Li3Mg2F7 (Cmc2_1), magnesium vacancy defect (Vac(Mg)), under the most favorable growth conditions for the defect | ML-r2SCAN with HSE06 band edges (remark: further charges may be stable) | formation energy for EF in the middle of the band gap -0.92 eV
Sr2Au2InSe5 (C2/m) | ML-DFT (r2SCAN) | bulk modulus 49.8 GPa
amorphous SiO2/HfO2 interface modified by an oxide layer of 75 at.% Sr and 25 at.% Sn on a cation basis | ML-DFT (r2SCAN) (remark: a learned potential made the glass; this method failed a lab check; the HfO2 is largely crystalline) | threshold voltage shift ΔVth -0.914 V
SrTb2S4 (Pnma) | ML-DFT (r2SCAN) (remark: without LO-TO splitting) | ω_max(Γ) 335 1/cm
CaV3Ag2P3O19 (P-1) | ML-DD-r2SCANH with spin-orbit coupling | predicted bandgap 2.06 eV
orthorhombic ZnSiN2(100) covered by bcc Ta(110) | ML-r2SCAN+rVV10 with HSE06 band edges (remark: this method failed a lab check) | n-SBH 1.96 eV
Ca2TiO3(015) surface (Immm) | ML-r2SCAN+rVV10 | surface energy per unit area 1.19 J m-2
Si2SeS (Pnna) | ML-r2SCANh (remark: without LO-TO splitting) | ω_max(Γ) 542 1/cm
Y2Mo2O7 (Fd-3m) | ML-DFT (r2SCAN) | resistivity ρ at 300 K 77 uOhm cm
ZnGe (Pnma), Ge and Zn on each other's sites, charge: 0 | ML-DFT (r2SCAN) | formation energy of a close antisite pair 0.86 eV
Sn/Si1−xGex (x = 0.1875) heterojunction on Si0.59Ge0.41(001) | ML-HSE06+SOC (remark: this method failed a lab check) | valence band offset ΔEv (positive if lower in Si0.8125Ge0.1875) 0.85 eV
FeSe2PdN (C2/m) | ML-DFT (r2SCAN) | predicted bandgap 0.00 eV
Fr2S2O7 (P-1) | ML-DFT (r2SCAN) | shear modulus G 7.3 GPa
Ca3Sm2InGa3Cu14 (Ima2) | ML-hybrid DFT (HSE06) (remark: 4f levels left out) | predicted bandgap 0.00 eV
monoclinic XeF4(11-1) deposited on zinc-blende ZnTe(110) | ML-r2SCAN+rVV10 with HSE06 band edges | valence band offset ΔEv (positive if lower in ZnTe) -2.74 eV
1L-h-BN on a Mg(0001) electrode | ML-r2SCAN+rVV10 | work of separation without relaxation 0.19 J m-2